1. NpNi12B6MoC (Pm): ML-r²SCAN CIELAB lightness L* 79.4
2. Al3 Ga4 Ir1 (#12): ML-r²SCAN CIELAB lightness L* 82.8
3. MgAg3Ga2 (Cmmm): ML-r²SCAN CIELAB lightness L* 89.4
4. Ca2 La2 Mg2 Rh2 Ta1 (#12): ML-r²SCAN CIELAB lightness L* 77.2
5. Al1 Cu18 Mn6 Rh3 (#186): ML-r²SCAN CIELAB lightness L* 81.9
6. Ag1 La4 Pd3 (#25): ML-r²SCAN CIELAB lightness L* 74.2
7. Au4 Ge2 Te1 (#139): ML-r²SCAN CIELAB lightness L* 86.6
8. Ag1 Pd2 (#62): ML-r²SCAN CIELAB lightness L* 82.1
9. ZrTiCo2Ge2 (P321): ML-r²SCAN CIELAB lightness L* 77.0
10. Mn1 Sc1 Zn1 Zr1 (#216): ML-r²SCAN CIELAB lightness L* 73.6
11. Ag1 Au2 Ba2 Ni1 (#72): ML-r²SCAN CIELAB lightness L* 77.3
12. Cu1 Ho8 S3 Se4 (#139): ML-r²SCAN CIELAB lightness L* 70.7
13. Ga5 Pd2 Y4 (#10): ML-r²SCAN CIELAB lightness L* 78.9
14. Ag2 Ba1 Se4 Te1 (#23): ML-r²SCAN+rVV10 CIELAB lightness L* 67.4
15. Ge4 O3 Rh5 (#157): ML-r²SCAN CIELAB lightness L* 72.3
16. Ag1 In1 La1 Mg1 (#216): ML-r²SCAN CIELAB lightness L* 79.9
17. Cu1 Mn5 S8 (#216): ML-r²SCAN CIELAB lightness L* 63.5
18. Mg2 Pd2 Si1 (#43): ML-r²SCAN CIELAB lightness L* 81.0
19. Cu17 Hf1 In1 Ni1 (#156): ML-r²SCAN CIELAB lightness L* 84.4
20. Sn3Si (Pnma): ML-r²SCAN CIELAB lightness L* 77.5
21. Ba4 Ga16 Ir3 Ru3 (#107): ML-r²SCAN CIELAB lightness L* 74.2
22. CsPdCu5P2 (P4/mmm): ML-r²SCAN CIELAB lightness L* 71.5
23. Pt1 Rb3 Sb2 (#15): ML-r²SCAN+rVV10 CIELAB lightness L* 62.2
24. C2 Mn1 Sm1 (#38): ML-r²SCAN CIELAB lightness L* 69.9
25. Ag4 Br2 Fe3 Zn3 (#127): ML-r²SCAN CIELAB lightness L* 76.4
26. Bi4 Ga1 Y2 (#115): ML-r²SCAN+rVV10 CIELAB lightness L* 78.9
27. Ca8AsP5 (I-4): ML-r²SCAN CIELAB lightness L* 52.7
28. Au3 Ni1 Sr1 Zn17 (#123): ML-r²SCAN CIELAB lightness L* 87.8
29. Ba2Pt4AgSi3 (P-4m2): ML-r²SCAN+rVV10 CIELAB lightness L* 75.9
30. La2Al21Co3Ag4 (P4mm): ML-r²SCAN CIELAB lightness L* 81.2
31. Al32 Co3 Ga14 Pt21 Rh2 (#160): ML-r²SCAN CIELAB lightness L* 76.7
32. Be5 Cr1 N1 (#123): ML-r²SCAN CIELAB lightness L* 72.5